Rough figures, taken from calculations and perturbed at random.

For Bi(Si)–Ni(i) in Si, the approximate hybrid DFT (HSE06) binding energy (energy released on pairing) for neutral defects is 0.32 eV.
For B in place of Al or Ga at the interface of Al0.25Ga0.75N on GaN(0001) (0.71×10¹⁴ per cm²), approximate DFT (r2SCAN) gives the energy of segregation to the interface from within Al0.25Ga0.75N as about 0.00 eV.
Note on Ga substituting for Si on the film side of the interface between Si and amorphous Ti0.50Si0.50 (sample 9, site 5, coordinated by 7 Ti and 1 Si): E_seg (bulk → site) with approximate HSE06 + spin-orbit coupling is -0.9 eV.
The approximate dielectric-dependent hybrid + spin-orbit coupling VBM of LaInO3 relative to BaZrO3 for LaInO3/BaZrO3 on BaZrO3(001) is about 0.50 eV.
Approximate DFT (r2SCAN) puts the 3D migration barrier for H hopping between interstitial positions in orthorhombic YF3 (charge state -1) at 0.52 eV.
The GB segregation energy E_seg per defect that approximate r2SCAN (Ansatz, on a learned potential's structure, grain ang: 15, mesh ang: 50, relaxed ang: 10) assigns to the Cu Σ3(111) GB with O substituting for Cu at the tight site in a 7× supercell is 0.8 eV.
Within the approximate PBE0 approximation, the binding energy (energy released on pairing) for (As(Si)-Ga(Si)) (q = 0) from As(Si) (q = +1) + Ga(Si) (q = -1) for As(Si)–Ga(Si) in α-quartz SiO2 (No. 154) takes the value 0.7 eV.
The approximate hybrid DFT (HSE06) prediction for the metastable (0/-) defect level below the bottom of the conduction band of Si on Sc's site next to Si on Sc's site in cubic Sc2O3 (Ia-3) is about 0.9 eV.
